# Values estimated by a neural network (not first-principles results)

DyO(NO3) (Aem2), O self-interstitial; ML-HSE06 (remark: further charges may be stable; 4f levels left out); (+/0) CTL above the VBM: 1.22 eV
BeZnCd5Se4S3 (Pnma), Se-on-S antisite defect; ML-r2SCAN+rVV10 with HSE06 band edges (remark: further charges may be stable); (+/0) CTL above the VBM: 0.01 eV